These calculated values have been blurred a little, so none is exact

{"formula": "HZO", "sg": "Pc", "case": "Al_Zr–C_O, ordered arrangement of the alloy atoms", "xc": "approximate HSE06", "remark": "the host may rearrange around Al_Zr–C_O(+5); Al_Zr–C_O(+5) may not be converged", "E(5+/3+) - E_VBM [eV]": 2.18}
{"formula": "4H-silicon carbide", "case": "S_C–Va_C", "xc": "approximate HSE06", "E(3+/2+) - E_VBM [eV]": 0.33}
{"formula": "ferroelectric orthorhombic hafnium oxide", "case": "La_Hf–N_O", "xc": "approximate HSE06", "E(2+/+) - E_VBM [eV]": 1.61}
{"formula": "C-type yttrium oxide", "case": "Hf_Y–Si_Y", "xc": "approximate HSE06", "E(0/−) - E_VBM [eV]": 5.11}
{"formula": "α-alumina", "sg": "R-3c", "case": "Hf_Al–O_i", "xc": "approximate HSE06", "remark": "the host may rearrange around Hf_Al–O_i(-2); the host may rearrange around Hf_Al–O_i(-3); at or just beyond a band edge in HSE06", "E(2−/3−) - E_VBM [eV]": 7.66}
{"formula": "alpha-quartz silica", "case": "Mg_Si–S_O", "xc": "approximate HSE06", "remark": "Mg_Si–S_O(+3) has rearranged away from the named sites; Mg_Si–S_O(+3) may not be converged; the host may rearrange around Mg_Si–S_O(+3)", "E(3+/2+) - E_VBM [eV]": 1.06}